Estimates, from a fitted model

Columns: ML-estimated thermal conductivity [W m⁻¹ K⁻¹]; ML-estimated bulk modulus [GPa]; ML-estimated melting temperature [K]; ML-estimated formation energy [eV atom⁻¹]
KLaS6Ti2 = 0.73 41.1 1300 -1.8
BaAs = 1.4 35.8 1500 -1.2
S4SbSm (I4_1/acd) = 1.2 49.1 1200 -1.1
Al0.23In0.77P (P6_3mc) = 10 73 1400 -0.44
CH4(NBr)2 = 1.4 9.9 370 -0.21
Co2Na12S11Sc2 = 1.7 39.3 1200 -1.4
Li0.8Na0.2AlSe2 = 2.1 37.8 1200 -1.3
Al2F9K2O4PSr2 = 1.3 61 1300 -3.5
Zr0.8Ti0.2CoSb (F-43m) = 12 133 1900 -0.76
AsCoHf = 6.3 176 2000 -0.8
O5Rb4 = 1.0 27.7 790 -1.2
KYW1.2Mo0.8O8 = 2.8 91 1500 -2.6
GaS3Tb = 1.4 68 1400 -1.7
HoSbS2O = 1.9 66 1400 -1.8
IrSbY = 9 130 2000 -1.0
Bi4La3 = 3.8 56 1600 -1.0
Ba0.95Sr0.05O = 1.5 75 2100 -2.9
PrNiSb (F-43m) = 2.7 84 1600 -1.0
Na9Se5Tl = 1.3 25.9 1100 -1.1
Cu6Ge3PtS9Se2 = 1.3 76 1100 -0.40
CdKP = 3.5 35.2 1100 -0.48
Sm0.46Sc0.54S = 22 88 2200 -2.2
NiP2Ta = 15 192 1700 -0.74
Bi3Rh = 6.2 68 840 -0.16